* La4MgTc in F-43m: ML-DFT (r2SCAN) T_Debye 166 K
* Ag2MgGeSe2S2 in Fmm2: ML-DFT (r2SCAN) T_Debye 215 K
* Hf2ZnCo4MoRu2 in P3m1: ML-DFT (r2SCAN) T_Debye 371 K
* MgAl4Zn7Co12S32 in Cc: ML-DFT (r2SCAN) T_Debye 438 K